Estimates for ideal, clean interfaces

When the A15 Nb3Au(100)/monoclinic Hf2Te(001) interface is calculated with ML-r2SCAN+rVV10, the W_sep is 2.2 J/m². We ran ML-r2SCAN+rVV10 on the cubic InP(110)/orthorhombic AlO2H(100) interface and found that its W_sep is 0.6 J/m².